ML-r2SCAN predicts that tetragonal CaCl₂F₈ in I422 has an effective mass of electrons of 2.1 m0.
ML-r2SCAN predicts that orthorhombic Sc₂SeO₂ in Immm has an effective mass of electrons of 0.8 m0.
ML-r2SCAN gives K19AmC2Se6O9 in Pnma an effective mass of electrons of 8 m0.
ML-r2SCAN+rVV10 gives triclinic C₄H₁₈N₂O₉P₂Mg in P1̄ an effective mass of electrons of 0.8 m0.